Machine-learning estimates for known or invented materials (not first-principles results):

Fr3Y(PO4)2 in P-3m1 was studied in ML-r2SCAN+rVV10, where its CBM effective mass equals 0.43 m_e.
Within ML-hybrid DFT (HSE06), Zn4MgSbO8 in I-4m2 is found to have a predicted band gap of 0.00 eV.
Within ML-r2SCAN+rVV10, RhMn3Se8 in C2/m is found to have an E_form of -0.60 eV atom⁻¹.
Within ML-hybrid DFT (HSE06), CaRuF5 in C2/c is found to have a predicted band gap of 2.73 eV.
Within ML-r2SCAN+U+rVV10, Li2FeRhO4 in Imma (at 300 K) is found to have a κ_lat without phonon-isotope scattering of 8.3 W/m·K.
Ga0.1Mg0.06Se0.68S0.16 glass was studied in ML-r2SCAN+D3 (remark: a learned potential made the glass), where its formation energy E_f equals -0.18 eV atom⁻¹.
BeCdTe2 in I-42d was studied in ML-r2SCAN and r2SCAN+rVV10, where its ε∞ equals 7.36.
C8H8CdN4S2 in C2/c was studied in ML-r2SCAN+rVV10, where its E_form equals -0.03 eV atom⁻¹.
HoHg(111) [Pm-3m] on Al2O3(0001) [R-3c] was studied in ML-r2SCAN+rVV10 (remark: this method failed a lab check), where its ideal work of separation (W_sep) equals 2.51 J m⁻².
Within ML-r2SCAN+rVV10 with HSE06 band edges, the Ta(111)/1L-BiOI junction (remark: this method failed a lab check) is found to have an n-type Schottky barrier height of -0.69 eV.
Ba2AlFeAs2N in C2/c was studied in ML-hybrid DFT (HSE06), where its predicted band gap equals 1.16 eV.
Within ML-DFT (r2SCAN), a stack with a mixed oxide of aluminum (75%) and mercury (25%) between amorphous SiO2 and amorphous HfO2 (remark: a learned potential made the glass; this method failed a lab check; the HfO2 is largely crystalline) is found to have a ΔVth of -0.336 V.